Estimates, from a fitted model

# ML-estimated volume per atom [Å³]; ML-estimated modulus of rigidity [GPa]; ML-estimated bulk modulus K [GPa]; ML-estimated Debye characteristic temperature [kelvin]; ML-estimated Young modulus [gigapascals]
AgH4CSNO2: 11.62 7.6 16.3 220 19.6
RbMnBr2.67Cl0.33: 31.0 8.1 17.7 150 20.2
Tl5Mg2CeB12O24: 13.03 24.6 47.0 320 62
CoMnO2: 10.57 57 158 470 148
RbAsSe3: 30.7 7.4 14.3 140 19.0
CaW0.44Mo0.56O4: 12.99 37.2 82 360 94
orthorhombic Bi2SO6 (P212121, orthorhombic): 13.62 34.8 69 280 86
Rb1.8Cs1.2Y2B3O9: 15.54 26.7 55 320 69
WCrKO6: 15.33 20.7 41.6 270 52
La3Ba2N6: 19.77 35.9 75 280 91
Br2C4H8K2O13V2: 12.37 13.6 23.0 300 34.1
SnZr2: 22.0 64 109 330 165
PbMnS2O6: 14.09 22.3 43.5 280 55
triclinic Ti2LaCaO6 (P-1, triclinic): 12.02 81 151 540 204
PH2CsF2: 18.36 5.3 11.1 170 13.4
hexagonal AuMgY (P-62m, hexagonal): 22.3 23.6 75 210 64
CoPbLa2O6: 13.21 52 143 330 133
Al12C2Pt: 15.29 61 109 480 155
NaSrCoF6: 14.11 21.2 47.9 330 54
GaNO4: 13.23 15.3 27.6 310 38.8
FeAs4C12Br3O16: 18.70 6.8 12.2 210 16.8
AlSeF: 18.91 27.7 43.1 320 69
V3Ag2H27N8 (P21/m): 9.00 12.8 21.6 330 32.5
trigonal As2Pt3O8 (P-3m1, trigonal): 14.07 25.8 50.0 250 66